Calculated results with some random noise added

approximate HSE predicts that the C_N-S_N associate in wurtzite AlN has a binding energy (positive if they attract) (C_N(0) + S_N(+1) → C_N–S_N(+1)) of 0.38 eV.

approximate HSE gives the P_Ge-Y_Ge associate in α-quartz GeO2 (remark: Y_Ge can rearrange into a lower defect) a binding energy (positive if they attract) (P_Ge(+1) + Y_Ge(0) → P_Ge–Y_Ge(+1)) of 0.8 eV.

approximate HSE predicts that the Mg_C-O_C associate in cubic C (Fd-3m, #227) has a binding energy (positive if they attract) (Mg_C(0) + O_C(0) → Mg_C–O_C(0)) of 6.21 eV.

approximate HSE predicts that the F_O-V_Si associate in orthorhombic Si2N2O (Cmc2_1, #36) (remark: F_O–v_Si(-3) may not be converged; v_Si(-4) may not be converged; v_Si can rearrange into a lower defect) has a binding energy (positive if they attract) (Fermi level at the conduction band's bottom) of 0 eV.

approximate HSE predicts that Ti on Hf's site next to Y on Zr's site in HfZrO4 (Pc) (an ordered alloy) has a binding energy (positive if they attract) (Ti_Hf(-2) + Y_Zr(-1) → Ti_Hf–Y_Zr(-3)) of -0.79 eV.

approximate HSE predicts that the C_O-W_In associate in bixbyite In2O3 (remark: a level of C_O–W_In may be missing) has a binding energy (positive if they attract) (Fermi level at the conduction band's bottom) of 2.63 eV.

approximate HSE predicts that the Si_Ga-Zn_Ga associate in monoclinic InGaZnO4 (P2/m, #10) (an ordered alloy) has a binding energy (positive if they attract) (between neutral defects) of 3.39 eV.

approximate HSE predicts that the Sr_Hf-Ta_Hf associate in monoclinic HfO2 (P2_1/c, #14) (remark: the host may rearrange around Sr_Hf(0)) has a binding energy (positive if they attract) (between neutral defects) of 3.44 eV.

approximate HSE predicts that the Au_Si-Ge_Si associate in diamond cubic Si has a binding energy (positive if they attract) (between neutral defects) of -0.29 eV.

approximate HSE gives the C_B-H_i associate in h-BN (P6_3/mmc, #194) a binding energy (positive if they attract) (between neutral defects) of 3.34 eV.

approximate HSE gives the Cl_O-S_O associate in wurtzite ZnO (P6_3mc, #186) a binding energy (positive if they attract) (Cl_O(+1) + S_O(0) → Cl_O–S_O(+1)) of -0.27 eV.

approximate HSE predicts that the Ca_La-Ca_La associate in rhombohedral perovskite LaAlO3 has a binding energy (positive if they attract) (Ca_La(0) + Ca_La(+1) → Ca_La–Ca_La(+1)) of -0.01 eV.

approximate HSE gives the Ga_Al-N_O associate in theta-Al2O3 a binding energy (positive if they attract) (Ga_Al(0) + N_O(0) → Ga_Al–N_O(0)) of 0.21 eV.

approximate HSE predicts that the F_O-F_i associate in quartz (SiO2) (P3_221, #154) (remark: the host may rearrange around F_O(0); F_i can rearrange into a lower defect) has a binding energy (positive if they attract) (between neutral defects) of 6.54 eV.

approximate HSE predicts that Sc on Ga's site next to Zn on Ga's site in wurtzite GaN (P63mc) has a binding energy (positive if they attract) (Sc_Ga(0) + Zn_Ga(0) → Sc_Ga–Zn_Ga(0)) of 0.42 eV.

approximate HSE predicts that C on O's site next to Ca on Ga's site in β-Ga2O3 (C2/m) has a binding energy (positive if they attract) (between neutral defects) of 1.95 eV.